- CdZnSeTe (space group P3m1, No. 156): ML-r²SCAN splitting of the top two valence bands 0.00 eV